Surrogate-model predictions:

Ba2Bi3MnO10 (space group C2/m) was studied in ML-HSE06 with spin-orbit coupling where it matters, over all directions, where its electron effective mass equals 2.05 m0. C16H12Sc2 (space group P21) was studied in ML-r2SCAN+rVV10, where its electron effective mass equals 4.1 m0. Within ML-r²SCAN, BaMg4Cu2N4 (space group P4/ncc) is found to have an electron effective mass of 0.62 m0. Within ML-r²SCAN, Sc3BiO6 (space group R-3) is found to have an electron effective mass of 2.12 m0. Within ML-r2SCAN+rVV10, K2AgTaS4 (space group Fddd) is found to have an electron effective mass of 2.45 m0. Ba3Cd3As4O12 (space group Pc) was studied in ML-r²SCAN, where its electron effective mass equals 1.30 m0. Within ML-r²SCAN, PbTiTeO6 (space group P-31c) is found to have an electron effective mass of 0.84 m0. Within ML-r²SCAN, K2CdSbH (space group Fdd2) is found to have an electron effective mass of 0.229 m0. Within ML-r2SCAN+rVV10, SrGaSeI (space group R-3m) is found to have an electron effective mass of 0.37 m0. francisite-type BiCu3O2(SeO3)2I was studied in ML-r2SCAN+rVV10, where its electron effective mass equals 1.68 m0. Within ML-r2SCAN+rVV10, without spin-orbit coupling, over all directions, Fr2AgVSe4 (space group Fddd) is found to have an electron effective mass of 4.9 m0. VSb2O5 (space group Pnma) was studied in ML-r2SCAN+U, where its electron effective mass equals 1.97 m0.